Approximate values from a learned model for materials that may not exist (not first-principles results)

| Compound | Method | Remark | Effective work function [eV] |
|---|---|---|---|
| crystalline Nb3TaC4 on amorphous HfO2 | ML-r²SCAN | a learned potential made the glass; this method failed a lab check | 4.05 |
| Sr₃Au/HfO₂ stack | ML-r²SCAN | a learned potential made the glass; this method failed a lab check | 3.24 |
| Al₃W/HfO₂ stack | ML-r²SCAN | a learned potential made the glass; this method failed a lab check | 3.53 |
| MoZr/HfO₂ stack | ML-r²SCAN | a learned potential made the glass; this method failed a lab check | 3.56 |
| largely disordered LuNb/HfO₂ stack | ML-r²SCAN | a learned potential made the glass; this method failed a lab check | 3.42 |
| AgAl/HfO₂ stack | ML-r²SCAN | a learned potential made the glass; this method failed a lab check | 3.52 |
| Cd3Al on amorphous SiO2 | ML-r²SCAN | a learned potential made the glass; this method failed a lab check | 3.85 |
| Ta₃Ba/HfSiO₄ stack | ML-r²SCAN | a learned potential made the glass; this method failed a lab check | 3.63 |